Estimates, from a fitted model

# ML-estimated forbidden gap [electronvolts]; ML-estimated characteristic Debye temperature [K]; ML-estimated atomic volume Ω [Å³]
MoS1.67Se0.33 is 1.85 302 18.15
Sr5C2O9 is 5.83 368 14.40
Pr2MnFeO6 is 1.05 426 11.95
Rb2CeBr5 is 3.39 142 37.0
Bi3Cr0.99Cu0.01O7 is 1.73 249 15.19
AgSbSO is 2.09 207 18.44
Cs2Co4Cu3F16 is 3.63 279 14.46
LiMnN3O6 is 2.68 333 11.53
Gd4CrAsS9 is 1.58 283 21.1
ZnGeTeO6 is 3.91 460 10.82
Ga0.29In0.71P is 1.70 334 23.8
CrAsO0.6Se2.4 is 0.95 226 20.6
Cu2.29Ba6Sn4.71S16 is 1.67 233 26.1
Pb0.95Mn0.05Se is 0.30 164 28.4
Ag2MnGeS4 (space group Pmn21) is 2.32 228 22.0
Cu0.11Li0.89GaS2 (space group Pna21) is 3.17 354 19.50
Cs3Bi2I5.94Li0.06Cl3 is 2.05 117 42.2
Mg0.91Zn0.09S is 4.82 503 17.67
Ga0.96B0.04P (space group F-43m) is 2.20 446 19.88
Rb2LiBiBr6 is 2.64 140 34.1
Na0.08Li0.92SrAlF6 is 11.49 425 12.63
Ba4OCl5.92Br0.08 is 6.30 200 29.5
Ba3LaNb0.6Ta2.4O12 is 4.13 361 14.72
Ba2Sr2Sb2O is 1.03 208 32.4
CdCr1.7Ba0.3Se4 (space group Fd-3m) is 1.18 218 23.2
LiLa(Te2O5)2 is 3.89 270 15.71
Ca8Ce15O25 is 1.43 407 15.86
CdS0.2Te0.8 is 1.46 163 31.5
monoclinic TlAl5S8 (space group No. 12) is 3.20 277 22.7
Gd4Sn(TeO)4 is 0.65 226 22.4
Pb0.99Mg0.01Se is 0.25 163 28.7
Fe1.9Co0.1O3 is 2.11 572 10.11